ML-r²SCAN gives Ba2In4Ga3Sn (Cmcm) a bulk resistivity × electron mean free path of 24.7 ×10⁻¹⁶ Ω m².
ML-r²SCAN predicts that Ti2Ta4Ga3C3 (C2/c) has a bulk resistivity × electron mean free path of 20.4 ×10⁻¹⁶ Ω m².
ML-r²SCAN gives Te3ZnO (Imma) a bulk resistivity × electron mean free path of 96 ×10⁻¹⁶ Ω m².
ML-r²SCAN predicts that Ta5Zr4Fe (P4/mmm) has a bulk resistivity × electron mean free path of 9.9 ×10⁻¹⁶ Ω m².
ML-r²SCAN gives Co2Ag5Ir2 (Cm) a bulk resistivity × electron mean free path of 14.3 ×10⁻¹⁶ Ω m².
ML-r²SCAN gives AlPtAgSn (F-43m) a bulk resistivity × electron mean free path of 13.5 ×10⁻¹⁶ Ω m².
ML-r²SCAN predicts that Cu3Ni3Te8 (R-3m) has a bulk resistivity × electron mean free path of 17.8 ×10⁻¹⁶ Ω m².
ML-r²SCAN gives EuMn2P2 (I4/mmm) a bulk resistivity × electron mean free path of 73 ×10⁻¹⁶ Ω m².
ML-r²SCAN gives Rh2CuZn3 (Cmmm) a bulk resistivity × electron mean free path of 18.1 ×10⁻¹⁶ Ω m².
ML-r²SCAN predicts that Np2Nb2Rh3Se (P3m1) has a bulk resistivity × electron mean free path of 31.4 ×10⁻¹⁶ Ω m².
ML-r²SCAN predicts that TiNb2Zn (P-1) has a bulk resistivity × electron mean free path of 13.0 ×10⁻¹⁶ Ω m².
ML-r²SCAN+rVV10 predicts that La2CuSnSe5 (Cmc21) has a bulk resistivity × electron mean free path of 48.2 ×10⁻¹⁶ Ω m².
ML-r²SCAN predicts that LaNiZn2Si (I4mm) has a bulk resistivity × electron mean free path of 12.9 ×10⁻¹⁶ Ω m².
ML-r²SCAN predicts that CaPdSn2Ge (I4mm) has a bulk resistivity × electron mean free path of 21.3 ×10⁻¹⁶ Ω m².
ML-r²SCAN predicts that Mg5Fe2Ag (Pbam) has a bulk resistivity × electron mean free path of 22.4 ×10⁻¹⁶ Ω m².
ML-r²SCAN gives Hf2IrTe4 (C2/m) a bulk resistivity × electron mean free path of 28.6 ×10⁻¹⁶ Ω m².
ML-r²SCAN predicts that Ti6Sb4Au2C3 (P63/mmc) has a bulk resistivity × electron mean free path of 18.3 ×10⁻¹⁶ Ω m².
ML-r²SCAN predicts that MgIrAl5 (P4/mmm) has a bulk resistivity × electron mean free path of 15.7 ×10⁻¹⁶ Ω m².
ML-r²SCAN gives Y3Ag2F (P-3m1) a bulk resistivity × electron mean free path of 19.4 ×10⁻¹⁶ Ω m².
ML-r²SCAN predicts that Ti2MoZn (P4/mmm) has a bulk resistivity × electron mean free path of 9.4 ×10⁻¹⁶ Ω m².
ML-r²SCAN predicts that La2Au17 (R-3m) has a bulk resistivity × electron mean free path of 20.2 ×10⁻¹⁶ Ω m².
ML-r²SCAN+rVV10 gives Ca2InBiSb (P21/m) a bulk resistivity × electron mean free path of 38.0 ×10⁻¹⁶ Ω m².
ML-r²SCAN gives Th3Cu4Si2 (C2/m) a bulk resistivity × electron mean free path of 25.5 ×10⁻¹⁶ Ω m².
ML-r²SCAN predicts that MgIr (Pm-3m) has a bulk resistivity × electron mean free path of 6.7 ×10⁻¹⁶ Ω m².
ML-r²SCAN predicts that Dy3Mg2Ni3Sn10 (R-3m) has a bulk resistivity × electron mean free path of 23.7 ×10⁻¹⁶ Ω m².
ML-r²SCAN gives SrRh3Sn2 (P6/mmm) a bulk resistivity × electron mean free path of 17.2 ×10⁻¹⁶ Ω m².
ML-r²SCAN predicts that EuTa2S6 (I4/mmm) has a bulk resistivity × electron mean free path of 53.8 ×10⁻¹⁶ Ω m².
ML-r²SCAN predicts that YRhCuGa (F-43m) has a bulk resistivity × electron mean free path of 9.5 ×10⁻¹⁶ Ω m².
ML-r²SCAN predicts that La8IrAg2 (C2/m) has a bulk resistivity × electron mean free path of 27.0 ×10⁻¹⁶ Ω m².
ML-r²SCAN gives Zr3Rh8Zn (R3m) a bulk resistivity × electron mean free path of 15.8 ×10⁻¹⁶ Ω m².
ML-r²SCAN gives Ce2Zn2N3 (C2/m) a bulk resistivity × electron mean free path of 42.8 ×10⁻¹⁶ Ω m².
ML-r²SCAN predicts that RhPdP (F-43m) has a bulk resistivity × electron mean free path of 10.1 ×10⁻¹⁶ Ω m².